- tetragonal YHf2Co9 in P42/m: ML-r2SCAN enthalpy of formation -0.1 eV per atom
- rhombohedral TeCrNbO7 in R-3: ML-r2SCAN electronic part of the relative permittivity at the r²SCAN level 5.1
- SrPr2CuO5 in Cc, at 300 K: ML-r2SCAN κ_L (isotopically pure) 2.4 W m-1 K-1
- triclinic Cs3Ga4Cu4AgCl24 in P1: ML-r2SCAN and HSE06 static dielectric constant ε_0 6.2
- trigonal Hg2W3MoSe8 in P-3m1: ML-r2SCAN and r2SCAN+rVV10 static dielectric constant ε_0 14
- triclinic ZrNiGeAsO7 in P-1: ML-HSE06+D3 enthalpy of formation -2.0 eV per atom
- junction between LaSc0.25Al0.75O3 and PbTiO3, pseudomorphic on SrTiO3(001): an ML model of a dielectric-dependent hybrid with spin–orbit coupling (remark: this method failed a lab check) conduction band step from LaAl0.75Sc0.25O3 to PbTiO3 -2.6 eV
- CoAl(110) on MgF2(110) (rutile structure): ML-r2SCAN+rVV10 (remark: this method failed a lab check) interfacial work of separation 0.5 J/m2
- orthorhombic Y6Mg5In in Immm: ML-r2SCAN modulus of elasticity in shear 28 GPa
- BaSnN2 in I-42d, (101) surface, from the bulk band edges: ML-HSE06 ionisation energy 3.0 eV
- cubic Er3In12GaCo12Ni4W16 in P-43m: ML-PBEsol enthalpy of formation 0.0 eV per atom
- cubic Na6CdCl8 in Fm-3m, Cl-site Se (Se_{Cl}): ML-r2SCAN with HSE06 band edges (remark: further charges may be stable) charge-state transition level (0/+1) referenced to the VBM 1.8 eV
- monolayer Sb2Te3 on Re(10-10): ML-r2SCAN+rVV10 with HSE06 band edges (remark: this method failed a lab check) n-type barrier height -0.1 eV
- monoclinic Mg2CrOs4IrB2 in P21/c: ML-r2SCAN modulus of elasticity in shear 125 GPa
- Ba2Ca4SnPb11O10 in Cmmm: ML-r2SCAN+rVV10 predicted electronic band gap 0.0 eV
- rhombohedral Ba7Th(BO3)6 in R-3: ML-r2SCAN enthalpy of formation -3.1 eV per atom
- SrPbO2 in P21/m, (12-1) surface, from the bulk band edges: ML-r2SCAN ionisation energy 4.5 eV
- tetragonal HgInSbSe4 in I-4: ML-r2SCAN+rVV10 isotopically pure average lattice thermal conductivity at room temperature (r2SCAN, BTE) 0.6 W m-1 K-1
- monoclinic C9H10Cl6O5 in P21: ML-r2SCAN+rVV10 enthalpy of formation -0.5 eV per atom
- orthorhombic TiCuB in Cmcm: ML-r2SCAN bare plasma frequency ω_pl 3.9 eV
- hexagonal Pt in P63/mmc, dilute Ga impurity: ML-r2SCAN impurity solution energy relative to its pure element -1.8 eV
- Sn3B4Te9 in I213: ML-r2SCAN conduction-band effective mass 0.9 m_0
- TeO2 in P21/c, (011) surface: ML-r2SCAN+rVV10 ionisation energy 6.2 eV
- monoclinic Sc2CuSi2 in Pm: ML-r2SCAN bare plasma frequency ω_pl 2.9 eV
- NbAu2 on β-Ga2O3(100): ML-r2SCAN with HSE06 band edges (remark: this method failed a lab check) n-type barrier height 0.5 eV
- single-layer antimonene/Ru(0001) interface: ML-r2SCAN+rVV10 ideal work of separation (unrelaxed) 1.9 J/m2
- tetragonal CaZrV2O8 in I-4m2, Zr-site Au (Au_{Zr}): ML-HSE06 (remark: further charges may be stable) charge-state transition level (-1/0) referenced to the VBM 1.3 eV
- melt-quenched amorphous As₂₃Ga₂₂Ge₁₈Te₃₇: ML-r2SCAN+D3 (remark: a learned potential made the glass) formation energy -0.1 eV per atom
- MoB on AlP(110): ML-r2SCAN specific interface energy γ_i 1.9 J/m2
- tetragonal HfMgCo in I4mm: ML-r2SCAN bare plasma frequency ω_pl 3.5 eV
- Sc17Ti18Cu36 in I-4m2: ML-r2SCAN bulk elastic modulus 115 GPa
- cubic NbIn3 in Pm-3m: ML-PBEsol enthalpy of formation 0.0 eV per atom